LaWZrGe$_2$ (Pm) / ML-r2SCAN / visible light transmission (VLT) through a 10 nm film 23.3 %
WIrCu$_2$ (Pmmn) / ML-r2SCAN / visible light transmission (VLT) through a 10 nm film 13.5 %
La$_5$Mg$_3$ (P4/mmm) / ML-r2SCAN / visible light transmission (VLT) through a 10 nm film 24.3 %
NiCr4O8 (R-3m) / ML-r2SCAN+U / visible light transmission (VLT) through a 10 nm film 90 %